# A fitted model's guesses for real and hypothetical materials (not first-principles results)

## Cu2TiSe3 in C2/m, copper self-interstitial
ML-r2SCAN with HSE06 band edges results
remark: further charges may be stable
transition level above valence band (+1/0): 0.67 eV

## Bi(0001) on MgGa2O4(001) (spinel structure)
ML-r2SCAN+rVV10 with HSE06 band edges results
electron barrier: 1.64 eV

## (10-1) H2PdO3 surface in C2/m
ML-r2SCAN+rVV10 results
ionization energy: 6.61 eV

## hexagonal MoS2 (0001)/LiO (0001) stack
ML-r2SCAN+rVV10 results
remark: this method failed a lab check
work of separation: 0.39 J/m²

## (110) CdAl2Se4 surface in I-4, from the bulk band edges
ML-HSE06 results
ionization energy: 7.24 eV

## CaTe3O8 in C2/c, Br on O's site, in the growth that favours it most
ML-r2SCAN with HSE06 band edges results
remark: further charges may be stable
formation energy with Fermi level in mid gap: 2.17 eV

## Ru (11-20)/1L-MoSSe (S side down) junction
ML-r2SCAN+rVV10 with HSE06 band edges results
remark: this method failed a lab check
electron barrier: 0.85 eV

## Mo (111)/1L-SnSe junction
ML-r2SCAN+rVV10 with HSE06 band edges results
remark: this method failed a lab check
electron barrier: 0.62 eV